Ba4 I1 O18 W6 [I23, No. 197] / ML-r2SCAN / predicted band gap 0.00 eV